Learned estimates of DFT results for known or invented materials (not calculations):

ML-r2SCAN+D4 gives GeSbSe (space group P2221) an estimated Eg of 1.21 eV.
ML-r2SCAN+rVV10 with HSE06 band edges gives InP (110) [F-43m] with a Cu2GeSe3 (010) [Cc] overlayer a ΔEv (Cu2GeSe3 relative to InP) of 0.66 eV.